Estimated by a model fitted to DFT

[ML-r²SCAN+rVV10] tetragonal AgIn₅Se₈ (001) on a tetragonal LaOCl (001) substrate: work of separation = 0.42 J/m²
[ML-r²SCAN+rVV10] Ir(111) on B-ended MgB2(10−14) (aluminium diboride structure) (remark: this method has passed no lab check, and failed one on pairs that react): work of separation = 3.61 J/m²
[ML-r²SCAN+rVV10] P-3m1 Co2AlSi2(01-11) on Immm V3B4(001): work of separation = 4.15 J/m²
[ML-r²SCAN+rVV10] tetragonal LaSF (001) on a rhombohedral NaBiO₃ (0001) substrate: work of separation = 0.24 J/m²
[ML-r²SCAN+rVV10] hexagonal ZrB₂ (11-20) on a cubic Si (100) substrate (remark: this method failed a lab check: work of separation): work of separation = 3.23 J/m²
[ML-r²SCAN+rVV10] orthorhombic NiSi (111) on a cubic LaMg₂ (100) substrate: work of separation = 2.75 J/m²
[ML-r²SCAN+rVV10] tetragonal MoSi₂ (001) on a cubic Mo (111) substrate: work of separation = 4.44 J/m²
[ML-r²SCAN+rVV10] cubic Ta (110) on a tetragonal Sn (110) substrate: work of separation = 2.9 J/m²
[ML-r²SCAN+rVV10] cubic TbMg (110) on a tetragonal Gd₂BiO₂ (001) substrate: work of separation = 2.02 J/m²
[ML-r²SCAN+rVV10] CuPd(110) on BN(110) (zinc blende structure) (remark: this method failed its lab check): work of separation = 1.62 J/m²
[ML-r²SCAN+rVV10] P63/mmc Zr2InN(0001) on Pm-3m NiAl(110): work of separation = 4.07 J/m²
[ML-r²SCAN+rVV10] tetragonal CaMoO₄ (112) on a monoclinic LuTaO₄ (010) substrate: work of separation = 1.06 J/m²
[ML-r²SCAN+rVV10] P6/mmm LaGa2(0001) on R-3c Ga2O3(10-11) (remark: this method failed a lab check: work of separation): work of separation = 2.98 J/m²
[ML-r²SCAN+rVV10] Ce (001)/HfO₂ (100) (polar orthorhombic hafnia type) stack (remark: this method failed a lab check: a work of adhesion's change between two substrates): work of separation = 1.92 J/m²
[ML-r²SCAN+rVV10] hexagonal Mg (0001) on a tetragonal ThCl₄ (101) substrate (remark: this method failed a lab check: work of separation): work of separation = 0.17 J/m²
[ML-r²SCAN+rVV10] TiAl (101)/ruthenium diboride-structured OsB₂ (110) stack (remark: this method has passed no lab check, and failed one on pairs that react): work of separation = 4.27 J/m²
[ML-r²SCAN+rVV10] cubic Fe (110) on a cubic TaIr₃ (100) substrate: work of separation = 5.43 J/m²
[ML-r²SCAN+rVV10] orthorhombic BaCO₃ (100) on a tetragonal MgF₂ (101) substrate: work of separation = 0.84 J/m²
[ML-r²SCAN+rVV10] trigonal Ta₂N (10-10) on a SiC (110) [F-43m] substrate (remark: this method failed a lab check: work of separation): work of separation = 3.79 J/m²
[ML-r²SCAN+rVV10] tetragonal CoF₂ (100) on an orthorhombic P (010) substrate: work of separation = 0.29 J/m²
[ML-r²SCAN+rVV10] orthorhombic PtGe (011) on a hexagonal WB₂ (0001) substrate: work of separation = 3.6 J/m²
[ML-r²SCAN+rVV10] hexagonal TiB₂ (10-12) on a cubic CaO (100) substrate (remark: this method failed a lab check: work of separation): work of separation = 1.3 J/m²
[ML-r²SCAN+rVV10] cubic KI (110) on a rhombohedral RbDyS₂ (0001) substrate: work of separation = 0.24 J/m²
[ML-r²SCAN+rVV10] P6/mmm YB2(10-11) on P-3m1 BaMg2Sb2(10-11) (remark: this method failed a lab check: work of separation): work of separation = 1.09 J/m²